Estimates, from a fitted model

Columns: ML-estimated melting point [K]; ML-estimated shear modulus μ [GPa]; ML-estimated thermal conductivity [W/(m K)]; ML-estimated Debye temperature [kelvin]
NdZr2Tl = 1578, 31.9, 11.2, 210
Ru0.94Pd0.06S1.9 = 1786, 121, 16.3, 520
Ta5Ge3 = 2445, 102, 9.7, 350
MgAl2Ti2O8 = 1852, 85, 3.38, 720
RbTlCl4 = 577, 4.74, 0.70, 120
Na3NdBr6 = 833, 8.2, 0.65, 160
Ba2Sc2Ti2O9 = 1998, 70, 2.28, 490
N2SO4 = 310, 8.5, 3.03, 240